{"formula": "CsRbMg2P2", "sg": "P4mm", "xc": "ML-r2SCAN with spin–orbit coupling", "valence-band spin splitting [meV]": 0.02}